Neural-network predictions for materials that may not exist

Calculations on a (100)-oriented surface of cubic hafnium tungsten nitride (Hf3W5N12) [Ia-3d] with ML-RPBE yield an adsorption energy of H by RPBE of -1.02 eV.